Rough figures, taken from calculations and perturbed at random

We ran approximate r2SCAN meta-GGA on F migration by the vacancy mechanism in GeO2 in P42/mnm (rutile, on O's site, paired with a vacancy of O, charge +3) (remark: The guest and the vacancy have formal charges of one sign, so they may repel, and be kept together only by the definition) and found that its ΔEm ([0 0 1] direction) is 1.41 eV.